Estimated by a model fitted to DFT

[ML-predicted r2SCAN+rVV10] Fm-3m HfO2(111) on P63mc ZnO(0001)A: work of separation W_sep = 1.97 J m⁻²